# Surrogate-model predictions (not calculations)

With ML-r²SCAN with hybrid band edges, after melting in r²SCAN, we obtain for a-Y2O3 on GaAs (remark: this method failed a lab check) a band offset CBM(insulator) − CBM(semiconductor) of 1.66 eV.
With ML-r²SCAN+rVV10, we obtain for a-SnO2-ZnO-In2O3 (molar ratio 46.5:37.2:16.3) (remark: a learned potential made the glass) an energy of formation from the elements of -1.71 eV per atom.
With ML-r2SCAN, we obtain for the (110) surface of WSeAt2Br in P42/mnm a valence band maximum below the vacuum level of 5.48 eV.
With ML-r²SCAN+rVV10, we obtain for ScTiTaO6 in P2_12_12_1, orthorhombic an estimated bandgap energy of 3.52 eV.
Calculations on Ca16CuSi7O32 in P1 with ML-r2SCAN yield an elastic shear modulus of 50 GPa.
Calculations on LiO3 in Imm2, orthorhombic with ML-r2SCAN yield an elastic shear modulus of 22.4 GPa.
Calculations on Ag4HgCl8 in P-1, triclinic with ML-r²SCAN+rVV10 yield an estimated bandgap energy of 0.00 eV.
Calculations on Y6HfFeAgAu5 in I222, orthorhombic with ML-r2SCAN yield a B0 of 89 GPa.